Calculated results with some random noise added

{"formula": "ordered zinc-blende Si0.5Ge0.5", "case": "Cu_{i} migration, charge state 0, unpaired electrons: 1", "xc": "approximate DFT (r2SCAN)", "remark": "At the lowest form or the saddle a carrier is only weakly bound, and spreads over much of the supercell; The lowest form's or the saddle's largest moves, in the smaller cell and then in HSE06, add up to over 0.8 Å, so HSE06's value is less sure", "3D migration barrier [eV]": 0.3}
{"formula": "MgO", "sg": "Fm-3m", "case": "Fe migration by the interstitial mechanism, rock-salt, charge +2, unpaired electrons: 4", "xc": "approximate DFT (r2SCAN)", "3D migration barrier [eV]": 0.2}
{"formula": "4H-SiC", "case": "V_{C}-mediated N_{C} diffusion, charge state -1", "xc": "approximate DFT (r2SCAN)", "ΔEm for migration in the (0 0 1) plane [eV]": 3.68}
{"formula": "β-Si3N4", "case": "La_{i} migration, charge state +3", "xc": "approximate hybrid DFT (HSE06)", "migration barrier height along [0 0 1] [eV]": 0.05}